Machine-learning estimates, not calculations

Task: estimate the ML-estimated r²SCAN+rVV10 result for Zn(0001) deposited on CoSi2(110) (fluorite type) (remark: this method has passed no lab check, and failed one on pairs that react).
Answer: interface separation energy 2.1 J m⁻²

Task: estimate the ML-estimated r²SCAN+rVV10 result for Gd2Ti2O7(110) (Fd-3m) with a K3AuO(110) (Pm-3m) overlayer.
Answer: work of separation per unit area 1.2 J m⁻²